Estimated by a model fitted to DFT

surrogate r2SCAN+rVV10 run on RbCl(110) [Fm3̄m] with an Ir₂Si(001) [Pnma] overlayer (remark: this method failed a lab check: work of separation) finished: interface separation energy = 0.61 J m-2
surrogate r2SCAN+rVV10 run on MoTe₂(0001) [P6₃/mmc] with a Na₂PtO₂(001) [Immm] overlayer finished: interface separation energy = 0.43 J m-2